ML-r2SCAN+U predicts that Mo4O6Se2Zn (P-6, no. 174) has an energy of the next same-spin conduction band above the lowest conduction band of 0.0 eV.
ML-r2SCAN gives CaIrO6Pb2 (P21/c, no. 14) an energy of the next same-spin conduction band above the lowest conduction band of 0.0 eV.
ML-r2SCAN+U predicts that Mn8O21Rb2Si3Ti2 (P21/c, no. 14) has an energy of the next same-spin conduction band above the lowest conduction band of 0.0 eV.
ML-r2SCAN predicts that Al2EuLu2O7 (R32, no. 155) has an energy of the next same-spin conduction band above the lowest conduction band of 1.5 eV.
ML-r2SCAN+U+rVV10 gives As2CoF13H3O (Pnma, no. 62) an energy of the next same-spin conduction band above the lowest conduction band of 0.1 eV.
ML-r2SCAN predicts that As4GdNa9S12 (C2, no. 5) has an energy of the next same-spin conduction band above the lowest conduction band of 0.0 eV.
ML-r2SCAN+U predicts that CsRbU2O6 (P-4m2) has an energy of the next same-spin conduction band above the lowest conduction band of 0.0 eV.
ML-r2SCAN+U gives MgO8Rh2V2 (C2, no. 5) an energy of the next same-spin conduction band above the lowest conduction band of 0.1 eV.
ML-r2SCAN+U predicts that AgCu4Na3O8 (Pmm2, no. 25) has an energy of the next same-spin conduction band above the lowest conduction band of 0.2 eV.
ML-r2SCAN+U predicts that SrYFeSnO6 (Pc) has an energy of the next same-spin conduction band above the lowest conduction band of 0.0 eV.
ML-r2SCAN+rVV10 predicts that Ba4Eu3H21Sr2 (Pca21, no. 29) has an energy of the next same-spin conduction band above the lowest conduction band of 0.0 eV.
ML-r2SCAN+U gives MnCrTa4O12 (P1) an energy of the next same-spin conduction band above the lowest conduction band of 0.1 eV.
ML-r2SCAN+U gives Co2MgNiO6 (P-1, no. 2) an energy of the next same-spin conduction band above the lowest conduction band of 0.1 eV.
ML-r2SCAN predicts that AlCu2O7Sr2Y (Ima2, no. 46) has an energy of the next same-spin conduction band above the lowest conduction band of 0.0 eV.
ML-r2SCAN predicts that SrMnOSe (Cmc21) has an energy of the next same-spin conduction band above the lowest conduction band of 0.2 eV.
ML-r2SCAN+U predicts that CrF6Na4 (P21/c, no. 14) has an energy of the next same-spin conduction band above the lowest conduction band of 0.1 eV.
ML-r2SCAN+U+rVV10 gives AgBr4Cr (P2/m, no. 10) an energy of the next same-spin conduction band above the lowest conduction band of 0.2 eV.
ML-r2SCAN+U+rVV10 predicts that CoH4O14P4Sr (P-1, no. 2) has an energy of the next same-spin conduction band above the lowest conduction band of 0.6 eV.
ML-r2SCAN+U predicts that Cu7F32FeGa8 (P-1, no. 2) has an energy of the next same-spin conduction band above the lowest conduction band of 0.5 eV.
ML-r2SCAN predicts that CuN2O7Sr (Pnma, no. 62) has an energy of the next same-spin conduction band above the lowest conduction band of 0.0 eV.
ML-r2SCAN+U gives CrCsF6Ga (Imma, no. 74) an energy of the next same-spin conduction band above the lowest conduction band of 1.0 eV.
ML-r2SCAN+U predicts that ScCuV2O6 (R3) has an energy of the next same-spin conduction band above the lowest conduction band of 0.1 eV.
ML-r2SCAN+U gives AgCl6KMo (P-31c, no. 163) an energy of the next same-spin conduction band above the lowest conduction band of 0.0 eV.
ML-r2SCAN predicts that CsF6RuTl (Imm2, no. 44) has an energy of the next same-spin conduction band above the lowest conduction band of 0.0 eV.